Q: What does ML-DFT-r2SCAN give for Sr3Pt4Si2 (C2/m, No. 12)?
A: The plasma frequency is 3.74 eV.

Q: What does ML-DFT-r2SCAN give for MgHf2Pd9 (P4/mmm, No. 123)?
A: The plasma frequency is 3.85 eV.

Task: estimate the ML-DFT-r2SCAN result for Gd7Y7In6C2N2 (P6_3/mmc, No. 194).
Answer: plasma frequency 1.61 eV

Q: What does ML-DFT-r2SCAN give for SrNi2In (R-3m, No. 166)?
A: The plasma frequency is 4.75 eV.

Task: estimate the ML-DFT-r2SCAN result for La2InAl2 (Cmmm, No. 65).
Answer: plasma frequency 3.24 eV

Task: estimate the ML-DFT-r2SCAN result for Ga5Ag2Ge5Ru8 (I-4m2, No. 119).
Answer: plasma frequency 2.95 eV

Task: estimate the ML-r²SCAN+rVV10 result for Sc4GePTe2 (P2/m, No. 10).
Answer: plasma frequency 3.34 eV

Task: estimate the ML-DFT-r2SCAN result for Y2Sc4Pd3S10 (Cmmm, No. 65).
Answer: plasma frequency 1.55 eV